Surrogate-model predictions

| Crystal | Symmetry | System | Method | Remark | Result |
|---|---|---|---|---|---|
| zinc-blende InP | F-43m | C on In's site next to Mo on In's site | estimated HSE06 | shallow levels aren't counted | Ec − ε(2+/+) 0.42 eV |
| CuAu-type InGaAs₂ | - | Fe atom occupying an In lattice site complexed with a K atom occupying a Ga lattice site, an ordered alloy | ML-predicted HSE06 | - | binding energy of the complex (positive means attraction) for (Fe_In-K_Ga) (q = +1) from Fe_In (q = 0) + K_Ga (q = 0) + h⁺ 0.48 eV |
| MgO | Fm-3m | P on O's site next to a vacancy of O | ML-estimated HSE06 | shallow levels aren't counted | ε(+/0) − Ev 3.34 eV |
| 4H-SiC | P63mc | Be on C's site next to vanadium (V, which isn't a vacancy) on Si's site | ML-estimated HSE06 | - | binding energy of the complex (positive means attraction) for neutral defects 1.84 eV |
| As1 Ga1 | - | Br atom occupying an As lattice site complexed with a Si atom occupying an As lattice site | surrogate HSE06 | shallow levels aren't counted | ε(+/-) − Ev 1.26 eV |
| AlAs | F-43m | S migration by the interstitial mechanism, zinc-blende, charge -2 | ML-estimated HSE06 | - | migration barrier 1.31 eV |
| Ga1 N1 | - | Sc atom occupying a Ga lattice site complexed with an interstitial Cu atom | ML-estimated HSE06 | - | binding energy of the complex (positive means attraction) for neutral defects 0.32 eV |
| beta-Si₃N₄ | P6₃/m | Nb atom occupying a Si lattice site complexed with an Y atom occupying a Si lattice site | ML-HSE06 | shallow levels aren't counted | ε(-/2-) − Ev 4.69 eV |
| monoclinic HfO2 | P21/c | vacancy of Hf next to a vacancy of Hf | ML-HSE06 | shallow levels aren't counted | ε(4-/8-) − Ev 2.86 eV |
| C | Fd3̄m | interstitial Ni atom complexed with an interstitial Ni atom | surrogate HSE06 | - | binding energy of the complex (positive means attraction) for neutral defects 1.03 eV |
| Ga1 In1 O4 Zn1 | P2/m | Mn atom occupying a Zn lattice site complexed with a Zn-site vacancy, an ordered alloy | surrogate HSE06 | - | binding energy of the complex (positive means attraction) for (Mn_Zn-V_Zn) (q = -1) from Mn_Zn (q = +1) + V_Zn (q = -2) 1.08 eV |
| cubic Y₂O₃ | Ia3̄ | Li atom occupying an Y lattice site complexed with a N atom occupying an O lattice site | estimated HSE06 | shallow levels aren't counted | Ec − ε(0/2-) 2.9 eV |